Machine-learning estimates, not calculations

[surrogate HSE06] alpha-Al2O3 in R-3c, Br on O's site next to Cl on O's site: binding energy of the complex formed via Br_O(+2) + Cl_O(+1) → Br_O–Cl_O(+3) = -0.17 eV